Estimates, from a fitted model

Columns: ML-estimated hardness [gigapascals]; ML-estimated total thermal conductivity [W/(m K)]; ML-estimated volume per atom V₀ [Å³]; ML-estimated bulk modulus B [GPa]
lanthanum strontium oxide (LaSr₂O₅) is 4.53 1.78 15.8 97
indium gallium sulfide (In₀.₉Ga₀.₁S) is 1.94 2.17 24 37.2
CeAs₄Rh₆ is 6.8 5.6 15.7 166
gadolinium chloride (GdCl₁₃) is 0.79 1.28 29 10.2
SiCl₃ is 0.80 1.86 29 7.1
SrGa₂GeS₆ is 4.96 1.01 22 43.6
PtSb₀.₅₇Pb₀.₀₆₇₅Bi₁.₂₈₂₅ is 4.61 3.14 24 111
intermetallic FeCuAu is 2.74 34.2 13.9 143